Rough figures, taken from calculations and perturbed at random.

Within the approximate HSE06 approximation, the Eb (positive means attraction) for neutral pair from neutral constituents for the V_O-V_Si associate in zircon-type HfSiO4 (remark: v_O–v_Si can rearrange into a lower defect; v_Si(0) can rearrange into a lower defect; v_Si can rearrange into a lower defect) takes the value 5.97 eV.
We report the approximate r²SCAN+rVV10 with HSE06 band edges p-type Schottky barrier for P-31c Ti3O(10-10) on Fm-3m TbN(100) (remark: this method failed a lab check: a barrier's change between two metals on one substrate; 4f levels left out) as 1.25 eV.
Modelling Au alloyed with K (T = 650 K) with approximate r2SCAN, one finds that the grain boundary segregation free energy is about -1.0 eV.
When Mn replacing Al or In at the interface of In0.5Al0.5As grown on InP(001) (1.43×10¹⁴ cm⁻²) is treated with approximate r2SCAN, the segregation energy from bulk In0.5Al0.5As is about 0.0 eV.
In this work, the n-type Schottky barrier for a Ta/ZnSe(001) stack (remark: this method failed a lab check: a barrier's change between two contacts on one III–V crystal; this method failed a lab check: a barrier's change between two nitrides or other such compounds on Si or Ge) at the approximate r²SCAN with HSE06 band edges level is about 1.42 eV.
In the case of Ta_i diffusion in rutile SnO2 (q=+5) (remark: r2SCAN's barrier changed by -0.42 eV from the smaller supercell to the larger, so it may not be converged in the cell's size; The lowest form's or the saddle's largest moves, in the smaller cell and then in HSE06, add up to over 0.8 Å, so HSE06's value is less sure), the upper bound to the energy barrier for migration in three dimensions from approximate r2SCAN is 1.54 eV.
If you need the peak energy of the highest guest-atom jump for vacancy-assisted diffusion of substitutional Cl on O sites in β-Ga2O3 (q=+1), approximate r2SCAN gives 2.96 eV.
If you need the energy change on moving the impurity from the main interface site to the Ge site in the bulk of Si0.75Ge0.25 for substitutional Mg on Ge or Si sites at the Si/Si0.75Ge0.25(001) heterointerface (1.66×10¹⁴ cm⁻²) (remark: the alloy is an ordered stand-in), approximate r2SCAN gives 0.1 eV.
With approximate HSE06, the Eb (positive means attraction) for neutral pair from neutral constituents for C on Si's site next to interstitial Fe in diamond cubic Si (Fd-3m) is about -0.1 eV.
The approximate r2SCAN functional places the (2 0 -1) in-plane migration barrier (upper bound) for Pt_i diffusion in θ-Al2O3 (q=+2) at 2.7 eV.
System: B replacing Al or Ga at the interface of Al0.25Ga0.75N grown on GaN(0001) (0.71×10¹⁴ cm⁻²); functional: approximate r2SCAN; segregation energy from bulk GaN: 0.03 eV.
